Estimates from a network trained on simulations.

At the ML-r²SCAN level, GdTi6In8CuSb4 in C2/m shows a plasma frequency of 2.29 eV. At the ML-r²SCAN level, a monoclinic BiCrSe₃(001) slab in C2/m (from the bulk band edges) shows an ionization energy of 5.17 eV.